# Learned estimates of DFT results

Calculations on tetragonal Sb3Al3GeSe8 (001) (P-4, tetragonal) (from the bulk band edges) with ML-DFT-HSE06 yield an ionization potential of 5.50 eV.

With ML-DFT-HSE06, we obtain for monoclinic NaTlO (100) (C2/m, monoclinic) (from the bulk band edges) an ionization potential of 4.50 eV.

With ML-DFT-HSE06, we obtain for monoclinic KAlCr2O8 (11-2) (C2/m, monoclinic) (from the bulk band edges) an ionization potential of 8.88 eV.

Calculations on triclinic Gd2S4O15 (001) (P-1, triclinic) (from the bulk band edges) with ML-DFT-r2SCAN yield an ionization potential of 8.86 eV.

With ML-DFT-HSE06, we obtain for monoclinic BaNb2O6 (101) (C2/m, monoclinic) (from the bulk band edges) an ionization potential of 7.98 eV.

Calculations on the (110) surface of MgS (F-43m) (from the bulk band edges) with ML-DFT-HSE06 yield an ionization potential of 7.21 eV.

Calculations on orthorhombic CaPbZr2O6 (110) (Cmc2_1, orthorhombic) (from the bulk band edges) with ML-DFT-r2SCAN yield an ionization potential of 5.44 eV.

Calculations on the (010) surface of Rb2LiKCl6 (C2/m) (from the bulk band edges) with ML-r2SCAN+U yield an ionization potential of 6.77 eV.